Machine-learning estimates, not calculations

With ML-r2SCAN+rVV10, we obtain for V2GaC(0001) on top of CuAlTe2(001) (remark: this method failed a lab check: work of separation) an ideal work of separation of 2.62 J m-2.
With ML-r2SCAN+rVV10, we obtain for KF(100) on top of BaI2(001) an ideal work of separation of 0.3 J m-2.
With ML-r2SCAN+rVV10, we obtain for Ni2Si(101) on top of Bi2Te3(0001) (remark: this method failed a lab check: work of separation) an ideal work of separation of 1.22 J m-2.
With ML-r2SCAN+rVV10, we obtain for the TiAl(101)/Ta-terminated Ta2N(0001) interface (remark: this method has passed no lab check, and failed one on pairs that react) an ideal work of separation of 4.79 J m-2.
Calculations on CoSi(100) on top of SiO2(001) [I-42d] with ML-r2SCAN+rVV10 (remark: this method failed a lab check: work of separation) yield an ideal work of separation of 1.54 J m-2.
Calculations on Ni3S2(01-12) on top of LiRhO2(10-14) with ML-r2SCAN+rVV10 (remark: this method failed a lab check: work of separation) yield an ideal work of separation of 1.66 J m-2.
With ML-r2SCAN+rVV10, we obtain for WSi2(110) on top of ZrN(100) an ideal work of separation of 2.5 J m-2.
With ML-r2SCAN+rVV10, we obtain for α-W(110) on top of VRh3(100) an ideal work of separation of 6.37 J m-2.
Calculations on MgB2(10-11) on top of RuP2(001) with ML-r2SCAN+rVV10 (remark: this method failed a lab check: work of separation) yield an ideal work of separation of 2.45 J m-2.
With ML-r2SCAN+rVV10, we obtain for Pt(111) on ScB2(10−11) (aluminium diboride structure) (remark: this method has passed no lab check, and failed one on pairs that react) an ideal work of separation of 4.19 J m-2.
Calculations on HfRu(110) on top of BiPO4(10-10) with ML-r2SCAN+rVV10 (remark: this method failed a lab check: work of separation) yield an ideal work of separation of 2.01 J m-2.
With ML-r2SCAN+rVV10, we obtain for MnBi(10-10) on top of Mg2Sn(110) (remark: this method failed a lab check: work of separation) an ideal work of separation of 0.86 J m-2.
Calculations on ThTe(100) on top of SrRuO3(010) with ML-r2SCAN+rVV10 yield an ideal work of separation of 6.5 J m-2.
Calculations on BaO(100) on top of MoSe2(0001) with ML-r2SCAN+rVV10 yield an ideal work of separation of 0.4 J m-2.
Calculations on Mn2Au(110) on top of YGe(010) with ML-r2SCAN+rVV10 yield an ideal work of separation of 2.3 J m-2.
Calculations on I4/mcm CoSn2(110) on P63/mmc K3Bi(0001) with ML-r2SCAN+rVV10 (remark: this method failed a lab check: work of separation) yield an ideal work of separation of 0.86 J m-2.
With ML-r2SCAN+rVV10, we obtain for I4/mmm Pt2Si(100) on Cmcm Hf3AlN(021) an ideal work of separation of 4.06 J m-2.
With ML-r2SCAN+rVV10, we obtain for I-4 Cu2ZnSnSe4(001) on Pm-3m PbTiO3(100) an ideal work of separation of 1.22 J m-2.
Calculations on TiNiSn(100) on top of CaHBr(001) with ML-r2SCAN+rVV10 yield an ideal work of separation of 0.37 J m-2.
Calculations on TaIr3(111) on top of Ti2GaC(0001) with ML-r2SCAN+rVV10 yield an ideal work of separation of 5.62 J m-2.
Calculations on TiW(100) [bcc (100)] on top of VN(100) with ML-r2SCAN+rVV10 yield an ideal work of separation of 3.46 J m-2.
With ML-r2SCAN+rVV10, we obtain for P4/mmm PdHg(110) on Fm-3m Mg2Si(111) (remark: this method failed a lab check: work of separation) an ideal work of separation of 1.63 J m-2.
Calculations on ZrB12(110) on top of TaSb2(001) with ML-r2SCAN+rVV10 yield an ideal work of separation of 3.52 J m-2.
Calculations on Re(10-10) on top of cubic TaN(100) with ML-r2SCAN+rVV10 yield an ideal work of separation of 3.78 J m-2.